Learned estimates of DFT results for known or invented materials (not calculations):

When Y₂Pt₃CuSn₄ in #115 is calculated with ML-r²SCAN (remark: probably metallic, and in good metals electrons carry most of the heat), the theoretical minimum κ_L is 0.475 W m⁻¹ K⁻¹.

When SrLaAlTiO₆ in #129 is calculated with ML-HSE, the predicted electronic band gap E_g with SOC included is 4.11 eV.

When Ca₂La₂Cr₃MoSb₁₂ in #12 is calculated with ML-r²SCAN, the mean atomic volume is 26.5 Å³ per atom.

When BaCu₂Ir in #63 is calculated with ML-r²SCAN, the plasmonic quality factor −ε_1/ε_2 at 633 nm is 0.06.